Estimated by a model fitted to DFT

{"formula": "corundum (Al2O3)", "case": "tin atom occupying an aluminum site paired with a potassium atom at an interstitial site", "xc": "estimated HSE06", "remark": "shallow levels aren't counted", "transition level for +2/0 relative to the VBM [eV]": 5.24}
{"formula": "m-HfO2", "case": "nearest-neighbor pair of an extra, interstitial nitrogen atom and a missing hafnium atom", "xc": "estimated HSE06", "remark": "shallow levels aren't counted", "thermodynamic +3/+1 level above the valence band [eV]": 0.93}
{"formula": "wurtzite GaN", "case": "Zr occupying one Ga site directly beside C substituting for Ga", "xc": "ML-estimated HSE06", "remark": "shallow levels aren't counted", "E(+1/0) − E_VBM [eV]": 2.98}
{"formula": "4H-SiC", "case": "complex of phosphorus at a carbon site and a sulfur atom occupying a silicon site", "xc": "ML-HSE06", "remark": "shallow levels aren't counted", "transition level above valence band (+2/+1) [eV]": 1.28}
{"formula": "beta-Ga2O3", "case": "Ta_Ga-Ti_Ga complex", "xc": "estimated HSE06", "remark": "shallow levels aren't counted", "+2/+1 charge-state transition energy above the VBM [eV]": 3.27}